Predictions of a model fitted to DFT for materials that may not exist (not simulated directly)

When amorphous SiHfON (24.9 at.% Si, 12.8 at.% Hf, 35.5 at.% O and 26.7 at.% N) is calculated with ML-r²SCAN with HSE06's shift (remark: a learned potential made the glass; this method failed a lab check), the predicted E_g (Tauc) is 4.2 eV.